Machine-learning estimates for possibly hypothetical materials (not first-principles results)

Q: What does ML-r²SCAN with HSE06 band edges give for Cu on Li's site in Li3BO3 (P21/c) (remark: further charges may be stable)?
A: The acceptor level (0/1−) above Ev is 5.9 eV.

Q: What does ML-DD-RSH-CAM give for O vacancy in Y3BO6 (Ia-3) (remark: further charges may be stable)?
A: The acceptor level (0/1−) above Ev is 6.3 eV.

Task: estimate the ML-DFT-HSE06 result for Sc on Si's site in SrSiO3 (P-1) (remark: further charges may be stable).
Answer: acceptor level (0/1−) above Ev 1.2 eV

Task: estimate the ML-DFT-HSE06 result for a phosphorus dopant on a sulfur site (P_{S}) in monoclinic Ba3S7Sb2 (C2/c) (remark: further charges may be stable).
Answer: acceptor level (0/1−) above Ev 1.4 eV

Q: What does ML-DFT-HSE06 give for a zirconium dopant on a hafnium site (Zr_{Hf}) in monoclinic hafnium titanate (P2/c) (remark: further charges may be stable)?
A: The acceptor level (0/1−) above Ev is 4.5 eV.

Task: estimate the ML-DD-RSH-CAM result for an arsenic dopant on a tellurium site (As_{Te}) in rhombohedral gallium telluride (R3m) (remark: further charges may be stable).
Answer: acceptor level (0/1−) above Ev 0.0 eV

Q: What does ML-r²SCAN+rVV10 with HSE06 band edges give for a magnesium dopant on a scandium site (Mg_{Sc}) in monoclinic BaLiScTe3 (P21/m) (remark: further charges may be stable)?
A: The acceptor level (0/1−) above Ev is 0.1 eV.

Q: What does ML-DFT-HSE06 give for Cd vacancy in LiAgCdSnSe4 (Pc) (remark: further charges may be stable)?
A: The acceptor level (0/1−) above Ev is 0.6 eV.